Sb(0001) on MgF2(100) (rutile structure) was studied in ML-r2SCAN+rVV10 with HSE06 band edges, where its Schottky barrier height for electrons equals 2.56 eV. Within ML-r2SCAN+rVV10 with HSE06 band edges, K(110) on GaPO4(01−12) (berlinite structure) is found to have a Schottky barrier height for electrons of 1.63 eV. Ru(0001) on Ta3N5(110) (pseudobrookite structure) was studied in ML-r2SCAN+rVV10 with HSE06 band edges, where its Schottky barrier height for electrons equals 0.57 eV. Within ML-r2SCAN+rVV10 with HSE06 band edges, CuAu(101) on Ti-ended CaTiO3(010) (orthorhombic perovskite structure) is found to have a Schottky barrier height for electrons of 0.59 eV.